Surrogate-model predictions

surrogate HSE06 predicts that Fe occupying one Al site as a nearest neighbour of substitutional Cd on the Al site in alpha-Al2O3 has a binding energy (positive if they attract) (Cd_Al(0) + Fe_Al(+2) → Cd_Al–Fe_Al(+2)) of 0.31 eV.
surrogate HSE06 predicts that the O-on-N substitution with a single Cl interstitial as its nearest neighbour in wurtzite AlN [P63mc] has a neutral binding energy of 3.77 eV.
surrogate HSE06 predicts that the nearest-neighbour configuration of the O monovacancy and one In atom in place of a host La atom in hexagonal La2O3 [P-3m1] (remark: shallow levels aren't counted) has a +2/0 level below the conduction band minimum of 1.53 eV.
ML-predicted HSE06 gives an interstitial Na atom adjacent to a single Be atom replacing Si in low quartz (SiO2) a complex binding energy with E_F at the conduction band's bottom of 0.87 eV.
ML-predicted r2SCAN gives Pd atom at an interstitial site with charge +4 in rutile GeO2 a migration enthalpy of 1.55 eV.
ML-estimated HSE06 predicts that the C_O-Li_Zr complex in monoclinic ZrO2 [P21/c] has a binding energy (positive if they attract) (C_O(+3) + Li_Zr(-3) → C_O–Li_Zr(0)) of 3.4 eV.
estimated HSE predicts that a pair made of the Fe interstitial and a substitutional vanadium atom in C (carbon) [Fd-3m] has an Eb (isolated defects minus complex) for vanadium_C× + Feᵢ× → (vanadium_C-Feᵢ)× of 2.42 eV.
ML-estimated HSE06 predicts that Al substituting for Ga in the first coordination shell of a single Si atom replacing As in zinc-blende GaAs [F-43m] has a complex binding energy for total charge 0 of -0.09 eV.
ML-estimated HSE06 predicts that a complex of the Be-on-Si substitution and interstitial Li at nearest-neighbour separation in 4H-SiC has a binding energy of the complex formed via Be_Si(-2) + Li_i(+1) → Be_Si–Li_i(-1) of 2.1 eV.
ML-predicted HSE06 predicts that the nearest-neighbour configuration of Lu at a site normally held by Hf and O at an interstitial site in monoclinic HfO2 [P21/c] (remark: shallow levels aren't counted) has a thermodynamic charge transition level (+2/+1) from the valence band of 0.26 eV.
estimated HSE06 predicts that a pair made of a vanadium interstitial and a Li interstitial in diamond cubic silicon has a binding energy of the complex (energy cost of separating the pair) for Li_i^• + vanadium_i^• -> (Li_i–vanadium_i)^•• of -0.05 eV.
estimated HSE06 predicts that substitutional Si on the Ga site with substitutional O on the Sb site as its nearest neighbour in zinc-blende GaSb has a binding energy (Fermi level at the valence band's top) of 0.15 eV.
ML-predicted r2SCAN predicts that interstitial Mo diffusion in TiO2 [I41/amd] (anatase, charge +3) has an activation energy for migration of 1.43 eV.
surrogate HSE06 predicts that the Sn_Ge-O_i pair in SiGe, ordered as zinc blende (the real alloy is random) has a binding energy with the Fermi level at mid-gap of 0.02 eV.
ML-predicted HSE06 gives P on Y's site next to interstitial Fe in bixbyite Y2O3 (remark: shallow levels aren't counted) a 0/-2 charge-state transition energy above the VBM of 4.51 eV.
ML-HSE06 gives La on Zr's site next to Li on Hf's site in HfZrO4 [Pc] (an ordered alloy) (remark: shallow levels aren't counted) a E_C − ε(0/-1) of 4.4 eV.
ML-HSE06 gives Ag at a site normally held by Zn adjacent to Sc on the Zn sublattice in zincite (ZnO) a defect-pair binding energy for Ag_Zn(0) + Sc_Zn(+1) → Ag_Zn–Sc_Zn(+1) of 0.16 eV.
estimated HSE06 gives one Nb atom in place of a host Cd atom and Nb substituting for Cd on neighbouring sites in zinc-blende CdTe a binding energy (positive if they attract) (Nb_Cd(+1) + Nb_Cd(+1) → Nb_Cd–Nb_Cd(+2)) of -0.14 eV.
estimated HSE06 predicts that a nearest-neighbor pair of a K_i interstitial and a Re atom occupying a Zn site in InGaZnO4 [P2/m] (an ordered alloy) has a complex binding energy for total charge +2 of -0.3 eV.
surrogate r2SCAN predicts that the S_O-V_O pair in charge state 0 in BeO [P63mc] (wurtzite) has a long-range migration barrier of 5.01 eV.
estimated HSE06 predicts that B on Si's site next to Ca on Si's site in β-Si3N4 [P63/m] (remark: shallow levels aren't counted) has a ε(0/-1) above the valence band maximum of 1.16 eV.
surrogate HSE06 gives the nearest-neighbour configuration of a single Br atom replacing O and Fe at an interstitial site in cubic In2O3 (remark: shallow levels aren't counted) an energy of the +4/+3 transition above the valence band top of 0.34 eV.
ML-r2SCAN predicts that Ca migration by the vacancy mechanism in Sc2O3 [Ia-3] (bixbyite, on Sc's site, paired with a vacancy of Sc, charge -4) has a migration barrier of 2.59 eV.
ML-estimated HSE06 gives N on O's site next to a vacancy of O in cuprite Cu2O a reaction energy gain for N_O(0) + v_O(0) → N_O–v_O(0) of 0.08 eV.
estimated HSE06 predicts that a complex of the C_i defect and a single Fe atom replacing B at nearest-neighbour separation in h-BN [P63/mmc] has a Fermi-level-dependent binding energy at the valence band's top of 0.56 eV.
ML-estimated HSE06 predicts that one Hf atom in place of a host Ce atom with interstitial Li as its nearest neighbour in fluorite CeO2 has an association energy for Hf_Ce(0) + Li_i(+1) → Hf_Ce–Li_i(+1) of 0.36 eV.
ML-HSE06 predicts that one Fe atom in place of a host Ga atom and the La-on-Ga substitution side by side in wurtzite GaN (remark: shallow levels aren't counted) has a +1/0 level relative to the VBM of 0.49 eV.
ML-predicted HSE06 gives one Sc atom in place of a host Ga atom and the Ca_Ga substitutional defect on neighbouring sites in β-Ga2O3 [C2/m] a fixed-charge binding energy (q = +1) of 0.15 eV.
estimated HSE06 gives Sr substituting for Mg paired with a single S atom replacing O at nearest-neighbour distance in B1 MgO (remark: shallow levels aren't counted) a transition level above valence band (+4/+3) of 0.19 eV.
ML-estimated HSE06 gives one Ga atom in place of a host O atom and substitutional Cl on the O site on neighbouring sites in litharge-type SnO a binding energy (positive if they attract) (Fermi level at the conduction band's bottom) of 0.55 eV.
surrogate HSE06 predicts that a H interstitial neighboring a vanadium interstitial in ZnTe [F4̄3m] has a binding energy (Hᵢ′ + vanadiumᵢ• ⇌ (Hᵢ–vanadiumᵢ)×, energy cost of separating the pair) of 1.04 eV.
ML-r2SCAN gives the interstitial Cd atom in the 0 charge state in YF3 [Pnma] (orthorhombic) an energy barrier for diffusion (excluding formation) of 0.61 eV.